compound, symmetry, system, theory, remark, result
orthorhombic Ca3TiN3, Cmcm, (110) slab, ML-DFT (r2SCAN), -, ionization potential 2.26 eV
R-3m Sb2Te3(0001) on R-3m NaErS2(0001), -, -, ML-r²SCAN+rVV10 with HSE06 band edges, 4f levels left out, barrier height for holes going from Sb2Te3 to NaErS2 -0.14 eV
rhombohedral Ba3CaPtO6, R-3c, N on the O site (N_O), ML-hybrid DFT (HSE06), further charges may be stable, acceptor ionization energy (0/-) 1.92 eV
monoclinic Sr2La2O5, C2/c, "O vacancy hopping, ion charge: -2, path: the easiest", ML-HSE06 on a learned potential's paths, -, activation barrier for hopping 0.60 eV
Nb2Ni2In, P4/mbm, (100) surface, ML-DFT (r2SCAN), -, WF 4.17 eV
orthorhombic Gd2ZrO5, Pnma, -, ML-DFT (r2SCAN), without LO-TO splitting, ω_max(Γ) 711 cm^-1
monoclinic Lu2Zn2O5, Pc, -, ML-hybrid DFT (HSE06), -, estimated E_gap 3.53 eV
hexagonal LaRhSi, P63/mmc, "Rh and Si on each other's sites, charge: 0", ML-DFT (r2SCAN), -, E_f (close antisite pair) 1.32 eV
hexagonal MgPdPtZr, P-6m2, -, ML-DFT (r2SCAN), -, unscreened plasma frequency 4.48 eV
melt-quenched amorphous Si0.75Al0.18Ti0.07Ox, -, -, ML-DFT (r2SCAN), a learned potential made the glass, formation energy -2.95 eV/atom
bcc wolfram, -, dilute Co solute, ML-DFT (r2SCAN), -, E_sol relative to the pure solute element 1.19 eV
tetragonal RbMnGaPbO9, P42nm, -, ML-r²SCAN+U and HSE06, -, static dielectric constant κ 11.8